Output of a DFT surrogate for known or invented materials:

ML-r²SCAN+rVV10 with HSE06 band edges run on TiS₃ (001) on top of SiO₂ (101) [P4₁2₁2] finished: valence-band offset (TiS₃ minus SiO₂) = 3.41 eV
ML-r²SCAN+rVV10 with HSE06 band edges run on Li₃Sb (110) on top of tetragonal BaTiO₃ (100) finished: valence-band offset (Li₃Sb minus BaTiO₃) = 3.56 eV
ML-r²SCAN+rVV10 with HSE06 band edges run on Ba₂ZnSb₂ (010) on top of Ho₂O₂Se (0001), fit 2 (remark: 4f levels left out) finished: valence-band offset (Ba₂ZnSb₂ minus Ho₂O₂Se) = 1.62 eV
ML-r²SCAN+rVV10 with HSE06 band edges run on ZnTe (110) on top of MoO₃ (100), fit 2 finished: valence-band offset (ZnTe minus MoO₃) = 2.99 eV
ML-r²SCAN+rVV10 with HSE06 band edges run on Na₂S (110) on top of Li₂AgSb (100), fit 3 finished: valence-band offset (Na₂S minus Li₂AgSb) = -3.55 eV
ML-r²SCAN+rVV10 with HSE06 band edges run on MgWO₄ (010) on top of CdO (100) finished: valence-band offset (MgWO₄ minus CdO) = -1.39 eV
ML-r²SCAN+rVV10 with HSE06 band edges run on 4H SiC(0001)A on I4/mmm Ba2ZnN2(101) finished: valence-band offset (SiC minus Ba₂ZnN₂) = -0.13 eV
ML-r²SCAN+rVV10 with HSE06 band edges run on CaHI (001) on top of LiOH (001) finished: valence-band offset (CaHI minus LiOH) = -0.35 eV
ML-r²SCAN+rVV10 with HSE06 band edges run on AlAs (110) on top of Xe (100) finished: valence-band offset (AlAs minus Xe) = 2.45 eV
ML-r²SCAN+rVV10 with HSE06 band edges run on YCrO₃ (110) on top of Rb₂As₃ (001) [Fmmm] finished: valence-band offset (YCrO₃ minus Rb₂As₃) = -2.46 eV
ML-r²SCAN+rVV10 with HSE06 band edges run on R-3m KLaTe2(10-14) on Fm-3m Rb2S(110), fit 2 finished: valence-band offset (KLaTe₂ minus Rb₂S) = 0.62 eV
ML-r²SCAN+rVV10 with HSE06 band edges run on Ia-3 Lu2O3(110) on R-3m NaN3(01-12) finished: valence-band offset (Lu₂O₃ minus NaN₃) = 0.16 eV